These calculated values have been blurred a little, so none is exact.

The migration barrier in the (0 0 1) plane obtained with approximate HSE06 for Fe_i diffusion in rhombohedral yttrium oxyfluoride (q = +1, unpaired electrons: 3) is about 2.54 eV.
Approximate r²SCAN 3D migration energy E_m (upper bound) for Pd migration by the interstitial mechanism in SnO2 (P42/mnm, rutile, charge +2): 1.89 eV.
Here the ideal work of separation with unrelaxed surfaces for the interface between crystalline Ag3Re and a-HfO2, with 2 interfacial O atoms per nm² (remark: a learned potential made the glass) is given by approximate r²SCAN as 1.50 J/m2.
The predicted Schottky barrier Φ_n for VNi2Ga in contact with 3C-SiC(001) (remark: this method failed its lab check), using approximate r2SCAN with HSE06 band edges, is 0.60 eV.
Approximate r2SCAN+rVV10 with HSE06 band edges predicts the VBM of the bottom layer relative to the top layer for an InSe/WS2 heterobilayer (remark: this method failed a lab check: barrier for holes) to be about 0.49 eV.
Using approximate r2SCAN+rVV10 with HSE06 band edges, we find that the CBM of the film relative to the substrate for tetragonal CuAlS2(110)/tetragonal Cu2ZnGeS4(110) is 2.4 eV.
The approximate r2SCAN+rVV10 with HSE06 band edges functional places the CBM of the top layer relative to the bottom layer for a WSeTe/WTeSe heterobilayer at 0.8 eV.
What does approximate HSE06 give for the E_b (energy released on pairing) for Fermi energy at the conduction band edge of Ti at the Hf position adjacent to F at the O position in zircon-type hafnium silicate (remark: some electrons of F_O–Ti_Hf(-4) may be the host's own; the host may rearrange around F_O(-1))? about -0.7 eV.
The approximate r²SCAN result for the energy of the lowest-lying structure found with net charge -1 and pair distance 4.23 Å, referenced to the closest pair of Ga on Al's site next to N on O's site in theta-Al2O3 (C2/m) is about 0.40 eV.
Within the approximate HSE06 approximation, the E_b (energy released on pairing) for Fermi energy at mid-gap for the O vacancy adjacent to Al at the Si position in tetragonal hafnium silicate (No. 141) takes the value about 0.61 eV.
Approximate HSE06 E_b (energy released on pairing) for Al_Sc× + V_O• → (Al_Sc–V_O)• for the O vacancy adjacent to Al at the Sc position in cubic scandium oxide (No. 206): about 0.10 eV.
At the approximate HSE06+SOC level, the VBM of the first layer relative to the second layer for the In0.4375Ga0.5625As0.0625P0.9375/InGaP (In fraction 0.625) interface grown on GaAs(001) is -0.3 eV.
With exchange and correlation described by approximate HSE06, the migration barrier in the (0 0 1) plane for vacancy-assisted diffusion of substitutional As on Si sites in 4H-silicon carbide (q = -2, unpaired electrons: 1) is 2.9 eV.
Applied to ZnSe0.5Te0.5/MgSe on InP(001), approximate HSE06+SOC gives the CBM of the second layer relative to the first layer as about -0.03 eV.
Property: E(-/2-) - E_VBM; system: La on Hf's site next to Nb on Hf's site in monoclinic HfO2 (P21/c); approximate HSE06 value: about 4.43 eV.
The approximate HSE06+SOC prediction for the VBM of the first layer relative to the second layer of the GaSb/AlGaSb (Al fraction 0.4375) interface grown on GaSb(001) is 0.16 eV.
Applied to B substituting for Al or Ga at the Al0.25Ga0.75As/GaAs(001) interface (0.78 × 10¹⁴ atoms per square centimeter), approximate r²SCAN gives the E_seg (relative to bulk GaAs) as about 0.0 eV.
